MnSiP5 [P-1] | ML-r2SCAN meta-GGA | static dielectric constant 23
amorphous SiO2/HfO2 gate stack with 50% Dy–50% Mo oxide dipole layer | ML-r2SCAN meta-GGA (remark: a learned potential made the glass; this method failed a lab check; the HfO2 is largely crystalline) | threshold shift -0.24 V
crystalline HfTiN2/a-ZrO2 | ML-r2SCAN meta-GGA (remark: a learned potential made the glass; this method failed a lab check) | effective work function 3.5 eV
Au3AlBa2Ge4 [P-4m2] | ML-r2SCAN meta-GGA | bulk modulus 72 GPa